1. MgMoAs2 [P63/mmc]: ML-r²SCAN mn* parallel to the (001) plane 0.48 m₀
2. trigonal Na2CeTi6AgHg3Br24 [#143]: ML-r2SCAN+U+rVV10 mn* parallel to the (001) plane 24.0 m₀
3. tetragonal Fr2CaBeBi2 [#115]: ML-r2SCAN+rVV10 mn* parallel to the (001) plane 0.148 m₀
4. rhombohedral Mn3PtO8 [#166]: ML-r2SCAN+U+rVV10 mn* parallel to the (001) plane 1.16 m₀